Machine-learning estimates, not calculations

α-quartz SiO2, Sn replacing a Si atom paired with a missing O atom
functional: surrogate HSE06
neutral-state association energy: 1.89 eV

orthorhombic Si2N2O, C_N-Lu_Si pair
functional: estimated HSE06
binding energy (positive if they attract) (C_N(+1) + Lu_Si(+1) + h⁺ → C_N–Lu_Si(+3)): 1.42 eV

Si-I, Fe_i-Fe_i complex
functional: ML-estimated HSE06
binding energy of the neutral pair: 0.35 eV

monoclinic HfO2, Sn on Hf's site next to interstitial Be
functional: estimated HSE06
reaction energy gain for Sn_Hf(0) + Be_i(+2) → Sn_Hf–Be_i(+2): 0.22 eV

quartz-type GeO2, complex of an Al atom occupying a Ge site and S replacing an O atom
functional: ML-estimated HSE06
reaction energy gain for Al_Ge(+1) + S_O(+2) → Al_Ge–S_O(+3): 2.88 eV

cubic Y2O3 (Ia-3), Mn at a site normally held by Y as a nearest neighbour of a single Sc atom replacing Y
functional: ML-estimated HSE06
binding energy, neutral complex from neutral partners: 0.21 eV

2H-WS2, nearest-neighbor pair of a Na atom at an interstitial site and Ca substituting for W
functional: estimated HSE06
binding energy (positive if they attract) (Ca_W(-2) + Na_i(+1) → Ca_W–Na_i(-1)): 1.02 eV

4H-SiC, titanium substituting for silicon beside substitutional cadmium on the carbon sublattice
functional: ML-HSE06
complex binding energy for total charge 0: 1.09 eV

HfZrO4 (Pc), vacancy of Zr next to interstitial O, an ordered alloy
functional: surrogate HSE06
pair binding energy at total charge -6: -0.12 eV

bixbyite In2O3, Be_i interstitial beside Ge substituting for In
functional: ML-estimated HSE06
binding energy, neutral complex from neutral partners: -0.17 eV

HfSiO4 (I41/amd), extra Co atom between lattice sites and Ag at a site normally held by Hf side by side
functional: surrogate HSE06
binding energy (positive if they attract) (Ag_Hf(-2) + Co_i(+2) → Ag_Hf–Co_i(0)): 3.05 eV

alpha-Al2O3 (R-3c), Li on the Al sublattice with an interstitial Li atom as its nearest neighbour
functional: surrogate HSE06
binding energy (positive if they attract) (Li_Al(-2) + Li_i(+1) → Li_Al–Li_i(-1)): 1.53 eV

β-Si3N4 (P63/m), single Cr interstitial and the Ga-on-Si substitution side by side
functional: surrogate HSE06
pair binding energy for a Fermi level at the conduction band's bottom: -0.61 eV

crystalline InGaZnO4, with Ga and Zn ordered in rows, Ge on Ga's site next to Hf on In's site
functional: ML-predicted HSE06
binding energy, neutral complex from neutral partners: -0.2 eV

cuprite Cu2O, single Ge atom replacing Cu with Li at an interstitial site as its nearest neighbour
functional: surrogate HSE06
pair binding energy at total charge +2: -0.57 eV

zincite (ZnO), V_O-Cr_i complex
functional: surrogate HSE06
binding energy associated with v_O(+2) + Cr_i(+2) → v_O–Cr_i(+4): -1.39 eV

In0.5Ga0.5As, with In and Ga in alternate (001) planes (the real alloy is mostly random), Hf on In's site next to a vacancy of In
functional: ML-HSE06
binding energy (positive if they attract) (between neutral defects): 0.98 eV

bulk 2H-MoS2, V_Mo defect immediately neighbouring Ca occupying one Mo site
functional: ML-estimated HSE06
binding energy in the neutral charge state: 2.41 eV

C-type Sc2O3, N on O's site next to interstitial K
functional: ML-HSE06
neutral complex dissociation energy: 3.88 eV

hexagonal GaN, complex of the Y-on-Ga substitution and Zn substituting for Ga at nearest-neighbour separation
functional: estimated HSE06
charge-conserving binding energy for Y_Ga(0) + Zn_Ga(-1) → Y_Ga–Zn_Ga(-1): 0.05 eV

w-AlN, nearest-neighbour pair of Te on the N sublattice and Na occupying one Al site
functional: estimated HSE06
binding energy associated with Na_Al(+1) + Te_N(+2) → Na_Al–Te_N(+3): 3.83 eV

c-BN, lanthanum on the boron site next to zinc substituting for boron
functional: surrogate HSE06
binding energy in the neutral charge state: 1 eV

monoclinic ZrO2, S_O-K_i pair
functional: estimated HSE06
binding energy for S_O(+2) + K_i(+1) → S_O–K_i(+3): -0.09 eV

α-Ge, nearest-neighbor pair of an extra, interstitial fluorine atom and fluorine on the germanium site
functional: ML-predicted HSE06
binding energy evaluated at the conduction band's bottom: 1.37 eV

zinc-blende CdTe (F-43m), Ba on Cd's site next to Se on Te's site
functional: ML-estimated HSE06
binding energy with pair and constituents neutral: 0.31 eV

C (Fd-3m), nearest-neighbour pair of an empty C lattice site and the Cr_i defect
functional: surrogate HSE06
defect-pair binding energy for v_C(-1) + Cr_i(+1) → v_C–Cr_i(0): 7.61 eV

rhombohedral perovskite LaAlO3, Cu_La-S_O complex
functional: surrogate HSE06
binding energy of the complex formed via Cu_La(-2) + S_O(0) → Cu_La–S_O(-2): 1.18 eV

anatase TiO2, 1NN complex of Te at a site normally held by O with the H_i defect
functional: surrogate HSE06
binding energy (positive if they attract) (Te_O(+4) + H_i(+1) → Te_O–H_i(+5)): -0.13 eV

antiferrodistortive SrTiO3, I_O-Li_Sr pair
functional: ML-estimated HSE06
pair binding energy (I_O(+3) + Li_Sr(0) + h⁺ → I_O–Li_Sr(+4)): 1.48 eV

zinc-blende SiGe, complex of the In_Ge substitutional defect and the Ga_Si substitutional defect at nearest-neighbour separation, an ordered alloy
functional: surrogate HSE06
binding energy of the neutral pair: 0 eV

ZrSiO4 (I41/amd), Ca on Si's site next to Hf on Zr's site
functional: ML-HSE06
E_B (neutral): 0.34 eV

β-Ga2O3, complex of an extra, interstitial chlorine atom and a manganese atom at an interstitial site
functional: ML-HSE06
binding energy (positive if they attract) (Cl_i(0) + Mn_i(0) → Cl_i–Mn_i(0)): 0.89 eV